| Crystal | Method | Remark | n-type Schottky barrier height [eV] |
|---|---|---|---|
| ZrS2 monolayer supported on Sn(100) | ML-r²SCAN+rVV10 with HSE06 band edges | this method failed a lab check | 0.32 |
| monolayer SnO on NbC(100) | ML-r²SCAN+rVV10 with HSE06 band edges | this method failed a lab check | 1.34 |